Estimated by a model fitted to DFT

* Fd-3m ZrW2(100) on P-6m2 TaN(10-10): ML-predicted r2SCAN+rVV10 work of separation (WoS) 3.3 J m-2
* P4/nmm LaCuOS(001) on P-3m1 Sm2O2Se(01-11): ML-predicted r2SCAN+rVV10 work of separation (WoS) 1.1 J m-2
* OsSb2(010) with a bcc W(100) overlayer: ML-predicted r2SCAN+rVV10 (remark: this method failed a lab check: work of separation) work of separation (WoS) 3.3 J m-2
* Dy(0001) with a SrGa4(101) overlayer: ML-predicted r2SCAN+rVV10 work of separation (WoS) 2.6 J m-2
* Imm2 Cu2SnTe3(101) on P63/mmc Zr(0001): ML-predicted r2SCAN+rVV10 work of separation (WoS) 2.2 J m-2
* BaSb2O6(10-12) with a ScSi(111) overlayer: ML-predicted r2SCAN+rVV10 (remark: this method failed a lab check: work of separation) work of separation (WoS) 2.3 J m-2
* YGe3(021) with a WSi2(101) overlayer: ML-predicted r2SCAN+rVV10 work of separation (WoS) 2.2 J m-2
* Dy(10-10) with a TaB(001) overlayer: ML-predicted r2SCAN+rVV10 work of separation (WoS) 3.3 J m-2
* SmSI(0001) with a GdTaO4(010) overlayer: ML-predicted r2SCAN+rVV10 work of separation (WoS) 0.3 J m-2
* CuAu(101)/fluorite-structured SrF2(110): ML-predicted r2SCAN+rVV10 (remark: this method failed a lab check: a work of adhesion's change between two substrates) interfacial cleavage energy 0.5 J m-2
* MgF2(110) with a FeP2(010) overlayer: ML-predicted r2SCAN+rVV10 work of separation (WoS) 0.3 J m-2
* Zn(0001)/zircon-structured YVO4(110): ML-predicted r2SCAN+rVV10 (remark: this method failed a lab check: a work of adhesion's change between two substrates) interfacial cleavage energy 0.4 J m-2